Rough figures, taken from calculations and perturbed at random.

Approximate r²SCAN maximum E_saddle among steps that move the dopant for diffusion of the N_{O}-Va_{O} complex in bixbyite Y2O3 (q=+1): about 1.04 eV.
In the case of the HfGeO4 (001)–Ir (111) interface (remark: this method failed a lab check: a work of adhesion's change between two substrates), the ideal work of separation (W_sep) from approximate r2SCAN+rVV10 is 1.43 J/m².
We report the approximate HSE 3D migration barrier for Au migration by the interstitial mechanism in CdTe (F-43m, zinc-blende, charge +1) as about 0.3 eV.
Within approximate r2SCAN (VASP, relaxed, spin orbit: False), the shift in the Schottky barrier for electrons for In_Si at the a-Mo0.33Si0.67/Si contact (sample 1, plane 2, site 3, neighbours: 1 Mo, 4 Si) comes to 0.21 eV.
This section concerns an Y_{Sn}-Va_{Sn} pair in α-SnO, whose binding energy Eb (> 0 is attractive) for (Y_{Sn}–Va_{Sn})[1-] formed from Y_{Sn}[1+] + Va_{Sn}[2-] in approximate r²SCAN is about 0.75 eV.
[approximate r2SCAN+rVV10 with HSE06 band edges] The VBO (LaAlO3 relative to RbHgF3) for cubic LaAlO3 (110) grown on RbHgF3 (110) is 1.03 eV.
The binding energy Eb (> 0 is attractive) for neutral defects for an Al_{Ga}-Zr_{Ga} pair in monoclinic Ga2O3, according to approximate HSE, is -0.14 eV.
In approximate HSE, the interface segregation energy E_seg with respect to bulk Si associated with a substitutional Te impurity (Ge or Si site) at the Si0.5Ge0.5-on-Si(001) interface (1.69×10¹⁴ per cm²) (remark: the alloy is an ordered stand-in) is about -0.09 eV.
The approximate r²SCAN prediction for the binding energy Eb (> 0 is attractive) for (Be_{Si}–S_{C})[0] formed from Be_{Si}[2-] + S_{C}[2+] of a Be_{Si}-S_{C} pair in 4H-SiC is 3.4 eV.
Based on approximate HSE, the metastable transition level ε(4-/5-) measured down from the CBM for a Va_{O}-Va_{Zr} pair in ordered Hf0.5Zr0.5O2 (No. 7, an ordered alloy) is estimated at -0.85 eV.
What does approximate r²SCAN give for the binding energy Eb (> 0 is attractive) for (Si_{Al}–Va_{Al})[0] formed from Si_{Al}[1+] + Va_{Al}[1-] of a Si_{Al}-Va_{Al} pair in B3 AlAs (remark: Si_Al–v_Al can rearrange into a lower defect; v_Al can rearrange into a lower defect)? about 0.36 eV.
Method: approximate HSE; property: partitioning energy (bulk Al0.5Ga0.5As minus bulk GaAs); structure: Cd substituting for Al or Ga at the Al0.5Ga0.5As/GaAs(001) interface (1.56×10¹⁴ per cm²); value: -0.06 eV.
For reference, the approximate HSE binding energy Eb (> 0 is attractive) for EF at midgap for an Al_{La}-H_{i} pair in A-type La2O3 is 0.68 eV.
The predicted transition level ε(3+/2+) measured from the VBM for a N_{O}-Y_{Hf} pair in ordered Hf0.5Zr0.5O2 (No. 7, an ordered alloy), using approximate HSE, is 1.73 eV.
The approximate r²SCAN result for the average segregation energy per defect of a Σ7 twist (111) grain boundary in Cu with its roomy atom taken out is -0.3 eV.
Estimated CBO (ScPtSb relative to ZrGeTe4) for ScPtSb (110) grown on ZrGeTe4 (010) (approximate r2SCAN+rVV10 with HSE06 band edges): about 0.4 eV.
In the approximate HSE description of a S_{O}-Va_{Hf} pair in monoclinic HfO2 (remark: S_O–v_Hf(0) can rearrange into a lower defect; S_O–v_Hf can rearrange into a lower defect), the transition level ε(0/2-) measured down from the CBM is 2.24 eV.
Modelling Zr (0001) on RbPrSe2 (0001) (remark: this method failed a lab check: work of separation) with approximate r2SCAN+rVV10, one finds that the separation work is 0.7 J/m².
